Machine-learning estimates, not calculations

Within ML-predicted HSE06, the 1NN complex of Al substituting for Hf with the K interstitial in monoclinic HfO2 (P21/c) (remark: shallow levels aren't counted) is found to have a +1/0 thermodynamic level (from VBM) of 0.62 eV.

Within ML-estimated HSE06, the first-neighbour pair formed by B on the Si sublattice and the Mo_Si substitutional defect in 4H-SiC is found to have an equilibrium binding energy at the valence band's top of 0.78 eV.